Approximate values from a learned model for possibly hypothetical materials.

ML-RPBE run on (100)-oriented cubic BiOsSe surface (P2_13) finished: adsorption energy of H by RPBE = -0.39 eV
ML-RPBE run on (31-1)-oriented monoclinic Ta2Cr2C3 surface (C2/m) finished: adsorption energy of CO by RPBE = -1.33 eV